Surrogate-model predictions

Formula & Space group & System & Functional & Remark & Result \\
\hline
polar orthorhombic HfO2 & Pca2_1, No. 29 & Sc_Hf-Si_Hf associate & ML-predicted DFT-HSE06 & - & pair binding energy for Fermi level at the host's own trapped hole's level (energy cost of separating the pair) 0.37 eV \\
3C-SiC & - & N–vacancy pair moving on the C sublattice, 1- charge state & estimated DFT-r2SCAN & - & migration barrier 4.1 eV \\
hexagonal GaN & - & In_Ga-Ti_Ga associate & estimated DFT-HSE06 & shallow levels aren't counted & (+/0) defect level above the top of the valence band 2.88 eV \\
monoclinic ZrO2 & - & Fe–vacancy pair moving on the Zr sublattice, neutral charge state & ML-DFT-r2SCAN & - & migration barrier 3.35 eV \\